Every entry in this file is a machine-learned estimate of what the listed functional would return, not a calculated or measured result. Some random noise has been added.

Note on Zn(0001) on Li2O(110) (antifluorite structure) with 8.5 boron atoms per square nanometre trapped beneath the film (remark: this method failed a lab check: a work of adhesion's change between two substrates): relaxed adhesion energy (work per area to split the interface, minimized over which surface keeps the impurity) with ML-predicted r2SCAN+rVV10 is 0.80 J/m^2.
With ML-predicted r2SCAN+rVV10, the relaxed work of adhesion for Mg(0001) on ZrC(001) (rock salt structure) with a sheet density of 1.3e15 carbon atoms per cm² where the two meet (remark: this method has passed no lab check, and failed one on pairs that react) is 1.1 J/m^2.
When an interface holding a sheet density of 6.1e14 chlorine atoms per cm² between Sb(0001) and LaGaO3(120) (orthorhombic perovskite structure) (remark: not checked against measurements) is treated with ML-predicted DFT-r2SCAN, the work of separation (relaxed separated slabs minus the joined interface, per unit area, with the impurity on its preferred side) is 0.6 J/m^2.
This section concerns the Fe(110)/Hf-terminated SrHfO3(010) (orthorhombic perovskite structure) boundary decorated with oxygen at an areal density of 13.5 nm^-2 (remark: this method failed a lab check: a work of adhesion's change between two substrates), whose separation energy per unit area (after relaxation, impurity kept on the side that minimizes the energy) in ML-predicted r2SCAN+rVV10 is 0.74 J/m^2.
This section concerns the Au(001)-on-Li2O(110) (antifluorite structure) interface carrying fluorine at 5.7 atoms per nm² (remark: not checked against measurements), whose work of adhesion (energy per area to part the interface into relaxed surfaces, leaving the impurity where the energy is lower) in ML-predicted DFT-r2SCAN is 1.0 J/m^2.
The ML-predicted r2SCAN+rVV10 number for the interfacial work of separation of NiAl(110) on Si-terminated Ti3SiC2(0001) (312 MAX structure) with 1.0e15 carbon atoms per square centimetre trapped beneath the film (remark: this method has passed no lab check, and failed one on pairs that react) is about 1.7 J/m^2.
The ML-predicted DFT-r2SCAN prediction for the interfacial work of separation (both surfaces relaxed, impurity retained by the one that binds it more strongly) of NiAl(110) in contact with B-terminated ZrB2(0001) (aluminium diboride structure) across an interface containing hydrogen at a coverage of 3/4 ML (remark: not checked against measurements) is 0.5 J/m^2.
For the interface between Ni(111) and HfSiO4(100) (zircon structure) containing a sheet density of 7.7e14 nitrogen atoms per cm² (remark: this method failed a lab check: a work of adhesion's change between two substrates), the work of separation after relaxation at the ML-predicted r2SCAN+rVV10 level of theory is 1.1 J/m^2.
Method: ML-predicted r2SCAN+rVV10; property: relaxed interfacial work of separation; structure: Ta-terminated TaB2(0001) (aluminium diboride structure) covered first with sulfur impurities at 1.2e15 cm⁻² and then with Pb(001) (remark: this method has passed no lab check, and failed one on pairs that react); value: 0.46 J/m^2.
Result for Ir(111) on CaWO4(001) (scheelite structure) with chlorine at a coverage of 0.15 ML trapped beneath the film (remark: this method failed a lab check: a work of adhesion's change between two substrates), ML-predicted r2SCAN+rVV10 level, relaxed adhesion energy (work per area to split the interface, minimized over which surface keeps the impurity): about 0.3 J/m^2.
The ML-predicted r2SCAN+rVV10 functional places the interfacial work of separation (both surfaces relaxed, impurity retained by the one that binds it more strongly) for the CuZn(110)/GaN(10-10) (wurtzite structure) interface with nitrogen at a dose of 9.1e14 cm^-2 (remark: this method failed its lab check) at 1.2 J/m^2.
The short answer is that the ML-predicted r2SCAN+rVV10 interfacial work of separation for a film of Ni(111) on ZrO2(101) (tetragonal zirconia structure) with nitrogen at a dose of 6.6e14 cm^-2 at the interface (remark: this method failed a lab check: a work of adhesion's change between two substrates) is 0.86 J/m^2.
Entry for the Cu(111)/MoO2(100) (tugarinovite structure) boundary decorated with a sheet density of 1.1e15 boron atoms per cm² (remark: this method has passed no lab check, and failed one on pairs that react): ML-predicted r2SCAN+rVV10 relaxed interfacial work of separation = 2.3 J/m^2.
With exchange and correlation described by ML-predicted DFT-r2SCAN, the interfacial work of separation for the Cu(001)/Al-terminated V2AlC(0001) (211 MAX structure) interface after the addition of 1.3e15 atoms/cm² of zirconium (remark: not checked against measurements) is about 3.3 J/m^2.
The ML-predicted r2SCAN+rVV10 value of the impurity-modified work of separation for the Au(001)/GeO2(100) (rutile structure) interface after the addition of 2.6 atoms of hydrogen per square nanometre (remark: this method failed a lab check: a work of adhesion's change between two substrates) is about 0.5 J/m^2.
System: the Ga(010)/NiSi2(110) (fluorite structure) interface after the addition of 4.9e14 chlorine atoms per square centimetre (remark: this method has passed no lab check, and failed one on pairs that react); functional: ML-predicted r2SCAN+rVV10; work of adhesion (energy per area to part the interface into relaxed surfaces, leaving the impurity where the energy is lower): 1.0 J/m^2.
Property: relaxed adhesion energy (work per area to split the interface, minimized over which surface keeps the impurity); system: the Na(110)/B-terminated MoB2(0001) (rhombohedral MoB2 structure) junction incorporating zirconium at an areal density of 2.8 nm^-2 (remark: this method has passed no lab check, and failed one on pairs that react); ML-predicted r2SCAN+rVV10 value: about 1.92 J/m^2.
Applied to ZrSiO4(100) (zircon structure) coated with Ir(001), with carbon at a dose of 4.2e14 cm^-2 at the boundary (remark: this method failed a lab check: a work of adhesion's change between two substrates), ML-predicted r2SCAN+rVV10 gives the work of separation after relaxation as 0.94 J/m^2.
